# Values estimated by a neural network for known or invented materials (not first-principles results)

Q: What does ML-DFT-r2SCAN give for monoclinic Ag2NiZn3Y3Li6 (P2_1/m, No. 11)?
A: The best-axis ρλ is 14.8 ×10⁻¹⁶ Ω m².

Task: estimate the ML-DFT-r2SCAN result for tetragonal CoMnTi2 (P4/mmm, No. 123).
Answer: best-axis ρλ 15.4 ×10⁻¹⁶ Ω m²

Task: estimate the ML-DFT-r2SCAN result for tetragonal RuY2Sr (P4/mmm, No. 123).
Answer: best-axis ρλ 21.7 ×10⁻¹⁶ Ω m²

Task: estimate the ML-DFT-r2SCAN result for tetragonal Pd2ZrGe2 (P4/nmm, No. 129).
Answer: best-axis ρλ 15.5 ×10⁻¹⁶ Ω m²

Q: What does ML-DFT-r2SCAN give for orthorhombic AlRh5Fe2 (Pbam, No. 55)?
A: The best-axis ρλ is 14.2 ×10⁻¹⁶ Ω m².

Task: estimate the ML-DFT-r2SCAN result for SrAg2Ge2 (P21/m).
Answer: best-axis ρλ 12.9 ×10⁻¹⁶ Ω m²

Task: estimate the ML-DFT-r2SCAN result for monoclinic FeNdC2 (Cc, No. 9).
Answer: best-axis ρλ 235 ×10⁻¹⁶ Ω m²

Q: What does ML-DFT-r2SCAN give for hexagonal AlAuSc (P-62m, No. 189)?
A: The best-axis ρλ is 9.2 ×10⁻¹⁶ Ω m².

Task: estimate the ML-DFT-r2SCAN result for Mn5Ni3 (I-4m2).
Answer: best-axis ρλ 16.6 ×10⁻¹⁶ Ω m²

Task: estimate the ML-DFT-r2SCAN result for rhombohedral Ga2Rh4Co (R-3m, No. 166).
Answer: best-axis ρλ 11.9 ×10⁻¹⁶ Ω m²

Q: What does ML-DFT-r2SCAN give for Sr2SiNi2As4Rh2Au2 (I-4m2)?
A: The best-axis ρλ is 12.8 ×10⁻¹⁶ Ω m².

Q: What does ML-r2SCAN+U give for orthorhombic VNiBi2O8 (Cmcm, No. 63)?
A: The best-axis ρλ is 31.1 ×10⁻¹⁶ Ω m².

Task: estimate the ML-DFT-r2SCAN result for rhombohedral Zn4AgIn2 (R-3m, No. 166).
Answer: best-axis ρλ 9.0 ×10⁻¹⁶ Ω m²

Q: What does ML-DFT-r2SCAN give for orthorhombic Ru2Pd10MgCa6K2 (Fmmm, No. 69)?
A: The best-axis ρλ is 20.4 ×10⁻¹⁶ Ω m².

Task: estimate the ML-DFT-r2SCAN result for Ca3Ni2Si2 (Pbcm).
Answer: best-axis ρλ 18.3 ×10⁻¹⁶ Ω m²

Task: estimate the ML-DFT-r2SCAN result for monoclinic Al2Sn7Cu2 (C2/m, No. 12).
Answer: best-axis ρλ 15.4 ×10⁻¹⁶ Ω m²